ML-r2SCAN+rVV10 with HSE06 band edges gives the Pd (100)–monolayer GeS interface (remark: this method failed a lab check) an electron barrier of 1.0 eV. ML-r2SCAN+rVV10 with HSE06 band edges gives the Ca₂N–monolayer BiOI interface (remark: this method failed a lab check) an electron barrier of -0.7 eV. ML-r2SCAN+rVV10 with HSE06 band edges predicts that the Zr (0001)–monolayer PtTe₂ interface (remark: this method failed a lab check) has an electron barrier of 1.0 eV. ML-r2SCAN+rVV10 with HSE06 band edges gives the Sn (100)–monolayer WSi₂N₄ interface (remark: this method failed a lab check) an electron barrier of 1.1 eV. ML-r2SCAN+rVV10 with HSE06 band edges gives the ZrSiTe–monolayer BiOI interface (remark: this method failed a lab check) an electron barrier of 0.1 eV. ML-r2SCAN+rVV10 with HSE06 band edges gives monolayer SnSe on Sb(01-12) (remark: this method failed a lab check) an electron barrier of 0.9 eV. ML-r2SCAN+rVV10 with HSE06 band edges gives the Ag (110)–monolayer ZrSe₂ interface (remark: this method failed a lab check) an electron barrier of 0.2 eV. ML-r2SCAN+rVV10 with HSE06 band edges predicts that monolayer ZrSe2 on Tl(0001) (remark: this method failed a lab check) has an electron barrier of 0.2 eV. ML-r2SCAN+rVV10 with HSE06 band edges predicts that the ZrSiS–monolayer PdS₂ interface (remark: this method failed a lab check) has an electron barrier of 0.8 eV. ML-r2SCAN+rVV10 with HSE06 band edges gives the Mo (100)–monolayer WSSe (Se side down) interface (remark: this method failed a lab check) an electron barrier of 0.8 eV. ML-r2SCAN+rVV10 with HSE06 band edges predicts that monolayer GeS on RuO2(110) (remark: this method failed a lab check) has an electron barrier of 1.5 eV. ML-r2SCAN+rVV10 with HSE06 band edges gives monolayer SnS2 on Td-MoTe2 (remark: this method failed a lab check) an electron barrier of 0.3 eV.